Properties predicted by machine learning for real and hypothetical materials

| crystal | space group | case | functional | remark | acceptor level (0/−) above Ev [eV] |
|---|---|---|---|---|---|
| beta-calcium tetraborate | - | H interstitial | ML-DD-RSH-CAM | further charges may be stable | 6.56 |
| BS2 | P21/c | C on S's site | ML-DD-RSH-CAM | further charges may be stable | 2.57 |
| CdBe2S3 | Fdd2 | interstitial Cd | ML-HSE06 | further charges may be stable | 3.42 |
| trigonal Sr3P6O6N8 | P-3, No. 147 | Cl incorporated on the O sublattice | ML-HSE06 | further charges may be stable | 3.12 |
| monoclinic strontium gallium oxide Sr5Ga6O14 | P2_1/c, No. 14 | Li incorporated on the Sr sublattice | ML-r2SCAN with HSE06 band edges | further charges may be stable | 1.38 |
| monoclinic NaLi3TiTeSe3 | Cm, No. 8 | Te-on-Na antisite | ML-r2SCAN+rVV10 with HSE06 band edges | further charges may be stable | 1.52 |
| orthorhombic ZnSnAsP | I2_12_12_1, No. 24 | P monovacancy | ML-r2SCAN with HSE06 band edges | further charges may be stable | 0.67 |
| monoclinic calcium aluminum antimonide Ca3Al2Sb4 | C2/c, No. 15 | native Sb interstitial | ML-HSE06 | further charges may be stable | 0.22 |
| orthorhombic magnesium hafnium oxide MgHf2O5 | Cmcm, No. 63 | P incorporated on the O sublattice | ML-HSE06 | further charges may be stable | 3.28 |
| Cu2S | P43212 | S vacancy | ML-r2SCAN with HSE06 band edges | further charges may be stable | 1.55 |
| trigonal lanthanum(III) oxide (La2O3) | P-3m1, No. 164 | Sb incorporated on the O sublattice | ML-r2SCAN | further charges may be stable | 2.84 |
| monoclinic scandium niobate (ScNbO4) | P2/c, No. 13 | Pd incorporated on the O sublattice | ML-HSE06 | further charges may be stable | 3.54 |